Machine-learning estimates, not calculations

We ran estimated r2SCAN+rVV10 on TaN (112̄0) [P6̄2m] on a BaNb₄O₆ (001) [P4/mmm] substrate and found that its W_sep is 2.02 J m-2.
We ran estimated r2SCAN+rVV10 on Rb₂PtS₂ (011) [Immm] on a LaOF (101) [P4/nmm] substrate and found that its W_sep is 0.39 J m-2.
When Pt (111) [Fm3̄m] on a NdAlO₃ (0001) [R3̄c] substrate is calculated with estimated r2SCAN+rVV10 (remark: this method failed a lab check: work of separation), the W_sep is 1.1 J m-2.
We ran estimated r2SCAN+rVV10 on P63/mmc Sr(0001) on Fm-3m K2O(111) (remark: this method failed a lab check: work of separation) and found that its W_sep is 0.53 J m-2.
When CeO₂ (111) [Fm3̄m] on a Na₂O (111) [Fm3̄m] substrate is calculated with estimated r2SCAN+rVV10, the W_sep is 1 J m-2.
We ran estimated r2SCAN+rVV10 on Pmmn CuTe(001) on Pnma PtSi(011) and found that its W_sep is 0.62 J m-2.
When the interface between Ni (111) and fluorite-type CdF₂ (111) is calculated with estimated r2SCAN+rVV10 (remark: this method failed a lab check: a work of adhesion's change between two substrates), the W_sep is 0.92 J m-2.
We ran estimated r2SCAN+rVV10 on Mo₃Si (110) [Pm3̄n] on a LiZn (110) [Fd3̄m] substrate and found that its W_sep is 3.22 J m-2.
When Gd₂BiO₂ (101) [I4/mmm] on a GeSb₂Te₄ (0001) [R3̄m] substrate is calculated with estimated r2SCAN+rVV10 (remark: this method failed a lab check: work of separation), the W_sep is 0.56 J m-2.
We ran estimated r2SCAN+rVV10 on IrO₂ (110) [P4₂/mnm] on a TaP (101) [I4₁md] substrate and found that its W_sep is 3.05 J m-2.
We ran estimated r2SCAN+rVV10 on Al (100) [Fm3̄m] on a CuGaSe₂ (110) [I4̄2d] substrate (remark: this method failed a lab check: work of separation) and found that its W_sep is 0.93 J m-2.
We ran estimated r2SCAN+rVV10 on Co (0001) [P6₃/mmc] on an Ag (100) [Fm3̄m] substrate and found that its W_sep is 2.71 J m-2.